Estimated by a model fitted to DFT

| crystal | functional | remark | result |
|---|---|---|---|
| MgAg(110) on ZrW2(110) | surrogate r2SCAN+rVV10 | - | work per unit area to separate the interface into two free surfaces 2.94 J/m² |
| Ca(111) in contact with TiAl-terminated antiperovskite-structured Ti3AlN(111) | surrogate r2SCAN+rVV10 | this method has passed no lab check, and failed one on pairs that react | reversible work per unit area to separate the interface into two free surfaces 2.05 J/m² |
| Cmcm ZrGe2(021) on Fm-3m Cu(111) | surrogate r2SCAN+rVV10 | - | work per unit area to separate the interface into two free surfaces 2.36 J/m² |
| P213 CoSi(100) on P-62m Pd2Ge(10-10) | surrogate r2SCAN+rVV10 | - | work per unit area to separate the interface into two free surfaces 3.06 J/m² |
| Pt(111) on TaIrTe4(001) | surrogate r2SCAN+rVV10 | - | work per unit area to separate the interface into two free surfaces 1.65 J/m² |
| Pb(110) on Ti2N(110) | surrogate r2SCAN+rVV10 | - | work per unit area to separate the interface into two free surfaces 2.62 J/m² |
| TiRe(110) on LaGa2(0001) | surrogate r2SCAN+rVV10 | - | work per unit area to separate the interface into two free surfaces 3.7 J/m² |
| P-3m1 BaMg2As2(0001) on P63mc AlN(10-10) | surrogate r2SCAN+rVV10 | - | work per unit area to separate the interface into two free surfaces 1.49 J/m² |
| Pnma NiGe(101) on P21/m TiS3(001) | surrogate r2SCAN+rVV10 | this method failed a lab check: work of separation | work per unit area to separate the interface into two free surfaces 1.12 J/m² |
| PrHg(111) on Al(110) | surrogate r2SCAN+rVV10 | - | work per unit area to separate the interface into two free surfaces 2.06 J/m² |
| R-3m PdCoO2(01-15) on C2/c Cu6Sn5(100) | surrogate r2SCAN+rVV10 | - | work per unit area to separate the interface into two free surfaces 2.64 J/m² |
| Zr3AlN(010) on Ca3SiO(001) | surrogate r2SCAN+rVV10 | this method failed a lab check: work of separation | work per unit area to separate the interface into two free surfaces 1.55 J/m² |